1. tetragonal PrRbTe4 (No. 125): ML-r2SCAN+rVV10 elastic constant (C44) 11.7 GPa
2. HfTi5Si4 (P4/m): ML-DFT-r2SCAN elastic constant (C44) 126.0 GPa
3. orthorhombic Al3AuCa2 (No. 69): ML-DFT-r2SCAN elastic constant (C44) 35.1 GPa
4. monoclinic Nb4Gd3O3 (No. 12): ML-r2SCAN+U elastic constant (C44) 67.2 GPa
5. Cu2MgCrSe4 (R3m): ML-r2SCAN+rVV10 elastic constant (C44) 12.7 GPa
6. Ca4Mg18Ta3Cu9Rh2 (P4bm): ML-DFT-r2SCAN elastic constant (C44) 39.9 GPa
7. orthorhombic Ga8Zn3Tb3 (No. 71): ML-DFT-r2SCAN elastic constant (C44) 51.1 GPa
8. Ba2TiIn11GaGe2Pt (P4/nmm): ML-DFT-r2SCAN elastic constant (C44) 24.4 GPa
9. Cu3Ag (Pmmm): ML-DFT-r2SCAN elastic constant (C44) 61.8 GPa
10. tetragonal Al4Cu3Mn (No. 123): ML-DFT-r2SCAN elastic constant (C44) 104.8 GPa
11. orthorhombic CoAsTe (No. 31): ML-DFT-r2SCAN elastic constant (C44) 78.9 GPa
12. tetragonal PrAs4 (No. 127): ML-DFT-r2SCAN elastic constant (C44) 25.3 GPa